At the ML-r²SCAN level, rhombohedral ZnMnSeS [No. 160] shows an effective mass of holes of 0.99 m_e.
According to ML-r²SCAN+rVV10, C10H8N4O2 [P21/c] has an effective mass of holes of 5.4 m_e.
At the ML-r²SCAN level, hexagonal Fr<sub>4</sub>SrU<sub>3</sub>O<sub>12</sub> [No. 186] shows an effective mass of holes of 3.6 m_e.
According to ML-r²SCAN+rVV10, without spin-orbit coupling, averaged at 300 K, over all directions, monoclinic SrYBS<sub>4</sub> [No. 11] has a mean hole effective mass m<sub>h</sub>* of 0.78 m_e.
According to ML-r²SCAN, K4Cr2O7 [P63/mmc] has an effective mass of holes of 11.2 m_e.
According to ML-r²SCAN, monoclinic SrMg<sub>2</sub>B<sub>2</sub>N<sub>4</sub> [No. 8] has an effective mass of holes of 1.62 m_e.
According to ML-r²SCAN+rVV10, monoclinic C<sub>13</sub>H<sub>11</sub>N [No. 4] has an effective mass of holes of 6.7 m_e.
At the ML-r²SCAN+rVV10, averaged at 300 K level, hexagonal AsScO<sub>3</sub> [No. 194] shows a mean hole effective mass m<sub>h</sub>* of 1.38 m_e.
At the ML-r²SCAN+rVV10 level, Nd(OH)2Cl [Pnma] shows an effective mass of holes of 1.89 m_e.
According to ML-r²SCAN+U+rVV10, monoclinic FeSn<sub>2</sub>O<sub>2</sub>N<sub>2</sub> [No. 12] has an effective mass of holes of 4.5 m_e.
At the ML-r²SCAN+rVV10 level, tetragonal Rb<sub>3</sub>Sr<sub>2</sub>CaTa<sub>3</sub>Se<sub>8</sub>O<sub>4</sub> [No. 109] shows an effective mass of holes of 0.83 m_e.
At the ML-r²SCAN+rVV10 level, Cs4TiAt2ICl17 [P1] shows an effective mass of holes of 7.9 m_e.